Surrogate-model predictions

Tm(0001) [P63/mmc] grown on TaB2(0001) [P6/mmm]; ML-estimated r²SCAN+rVV10; W_sep: 4.77 J/m^2
Imm2 Cu2GeTe3(121) on Pm-3m TaIr3(111); ML-estimated r²SCAN+rVV10; W_sep: 2.53 J/m^2
PtSi(100) [Pnma] grown on MoO3(100) [Pnma]; ML-estimated r²SCAN+rVV10 (remark: this method failed a lab check: work of separation); W_sep: 1.33 J/m^2
Ge(110) [Fd-3m] grown on Ba3MgNb2O9(11-20) [P-3m1]; ML-estimated r²SCAN+rVV10; W_sep: 1.08 J/m^2